# A fitted model's guesses for real and hypothetical materials

Within ML-DFT (r2SCAN), LaWBO6 in P21, no. 4 is found to have a static dielectric constant ε0 of 13.3.

Within ML-DFT (r2SCAN), a (0001) slab of Ba3SrCu3Pd6 in P-6, no. 174 is found to have an electron work function of 1.99 eV.

Within ML-DFT (r2SCAN), Pd3Sn on CdTe(001) is found to have an interfacial energy per unit area (γ_int) of 0.69 J/m².

Within ML-DFT (r2SCAN), AgAlO2 in P63/mmc (temperature: 300) is found to have a Tr(κL)/3 of the isotopically pure material at 300 K (BTE, r2SCAN functional) of 47 W/m·K.